Estimates from a network trained on simulations for possibly hypothetical materials.

1. Mg2TeIrRhAu [Cm]: ML-r2SCAN, quasi-harmonic to first order mean linear thermal expansion at 300 K by r2SCAN 12.6 10⁻⁶/K